## orthorhombic TiMnGe in Pnma
ML-r²SCAN results
ε2^inter(1.5 eV): 27.5

## rhombohedral Cr₄Fe₂Ni₃B₃ in R3m
ML-r²SCAN results
ε2^inter(1.5 eV): 37.7

## monoclinic La₂AgSb₂ in C2/m
ML-r²SCAN results
ε2^inter(1.5 eV): 14.7

## hexagonal Y₅Th₅Te₅Se₄S₅ in P-62m
ML-r2SCAN+rVV10 results
ε2^inter(1.5 eV): 4.83

## tetragonal BaSrMg₂Ca₄ in I4mm
ML-r2SCAN+rVV10 results
ε2^inter(1.5 eV): 9.6

## orthorhombic Sc₄GeN₂ in Cmcm
ML-r²SCAN results
ε2^inter(1.5 eV): 10.7

## trigonal Zr₂BaPd₄Si₃ in P31m
ML-r²SCAN results
ε2^inter(1.5 eV): 17.3

## Y7Mg9In3Fe5 in P31m
ML-r²SCAN results
ε2^inter(1.5 eV): 24.0

## Ta3Hf in Pmmn
ML-r²SCAN results
ε2^inter(1.5 eV): 21.1

## monoclinic Sc₆Ti₃IrSe₃ in C2/m
ML-r²SCAN results
ε2^inter(1.5 eV): 21.4

## tetragonal Ti₂Ta₂Pt in I4/mmm
ML-r²SCAN results
ε2^inter(1.5 eV): 34.2

## Y4TaN5 in I4/mmm
ML-r²SCAN results
ε2^inter(1.5 eV): 3.78

## tetragonal SmCuGa₃ in I4mm
ML-r²SCAN results
ε2^inter(1.5 eV): 30.8

## tetragonal YNiSi in I4/mmm
ML-r²SCAN results
ε2^inter(1.5 eV): 19.1

## Cr2BiTi in R3m
ML-r2SCAN+rVV10 results
ε2^inter(1.5 eV): 24.3

## trigonal HfTi₃Mn₈ in P3m1
ML-r²SCAN results
ε2^inter(1.5 eV): 33.2

## tetragonal ScC₂NaN in P4/mmm
ML-r²SCAN results
ε2^inter(1.5 eV): 1.82

## tetragonal Cu₃Si₃₂Pd₂₁Pt₈ in P4/mcc
ML-r²SCAN results
ε2^inter(1.5 eV): 21.4

## trigonal Y₂PtTl₃In₂ in P3m1
ML-r²SCAN results
ε2^inter(1.5 eV): 29.7

## tetragonal Nb₈Si in I4/mmm
ML-r²SCAN results
ε2^inter(1.5 eV): 36.7

## cubic Zn₄Cu₄NiGe₃Pd₄ in F-43m
ML-r²SCAN results
ε2^inter(1.5 eV): 7.4

## monoclinic Sr₂Pd₆InBi in C2/m
ML-r²SCAN results
ε2^inter(1.5 eV): 19.6

## monoclinic YbCuRh₂O₈ in P2/c
ML-r²SCAN results
ε2^inter(1.5 eV): 11.5

## tetragonal SrSc₂SmCo in P4/mmm
ML-r²SCAN results
ε2^inter(1.5 eV): 19.9

## tetragonal Mg₂IrCu in P4/mmm
ML-r²SCAN results
ε2^inter(1.5 eV): 22.6

## trigonal Hf₂Ni₃LiAl₂ in P3m1
ML-r²SCAN results
ε2^inter(1.5 eV): 14.8

## orthorhombic Ba₄Ni₃In in Pmm2
ML-r²SCAN results
ε2^inter(1.5 eV): 17.0

## orthorhombic EuH₂ in Imma
ML-r²SCAN results
ε2^inter(1.5 eV): 3.68

## tetragonal Lu₂Cu₂Mg in P4/mbm
ML-r²SCAN results
ε2^inter(1.5 eV): 17.6

## monoclinic La₂Mg₃Sn₂ in C2/m
ML-r²SCAN results
ε2^inter(1.5 eV): 22.7

## RhIrS in P3m1
ML-r²SCAN results
ε2^inter(1.5 eV): 29.5

## VReBe4 in F-43m
ML-r²SCAN results
ε2^inter(1.5 eV): 31.0